Estimates, from a fitted model

Columns: ML-estimated band gap [eV]; ML-estimated Debye θ [K]; ML-estimated enthalpy of formation from the elements [eV/atom]; ML-estimated polycrystalline bulk modulus [GPa]
cubic Pr0.2Ru0.8Se1.9 (Pa-3, no. 205), 0.60 303 -0.70 110
KTi0.97W1.03O6, 3.16 392 -2.63 80
Ni0.1Pb0.9S, 0.97 177 -0.49 41
Ca3FeTa2O9, 2.20 461 -3.10 150
BaTlPS4, 3.04 186 -1.12 25
trigonal Cs3Bi1.78Sb0.22Br9 (P-3m1, no. 164), 2.55 122 -1.35 13
CaNbGaO5, 3.87 460 -2.86 110
SrNb6FeW3O26, 2.35 422 -2.59 130
NiSi0.2C0.8O3, 4.26 621 -1.63 140
CsRbNaTmCl6, 6.82 188 -2.45 20
CuGa2LiSe4, 2.14 269 -0.81 56
Zn3Mo5W2Se12S8, 1.18 234 -0.66 44
Cs2Se, 3.26 114 -1.32 14
AsBrS, 2.40 160 -0.34 15
K4Tl9Si4S12, 2.35 149 -0.78 21
TlCrTe2, 0.08 160 -0.38 37